# A fitted model's guesses for possibly hypothetical materials

We ran ML-HSE06 on the v(O) defect in monoclinic Be3Ac4O9 [P2/m, no. 10] (remark: further charges may be stable) and found that its transition level above valence band (0/-1) is 5.02 eV.